Machine-learning estimates, not calculations

{"formula": "Sr(001)/O-terminated PtCoO2(01−11) stack", "xc": "ML-r²SCAN+rVV10", "remark": "this method has passed no lab check, and failed one on pairs that react", "ideal work of separation (W_sep) [J m-2]": 2.84}
{"formula": "cubic KCl(100) grown on tetragonal Ba2HfS4(001)", "xc": "ML-r²SCAN+rVV10", "separation work [J m-2]": 0.31}
{"formula": "rock-salt NdS(100) grown on tetragonal BaNb4O6(001)", "xc": "ML-r²SCAN+rVV10", "separation work [J m-2]": 2.14}
{"formula": "C15 PrMg2(110) grown on perovskite LaLuO3(001)", "xc": "ML-r²SCAN+rVV10", "remark": "this method failed a lab check: work of separation", "separation work [J m-2]": 1.75}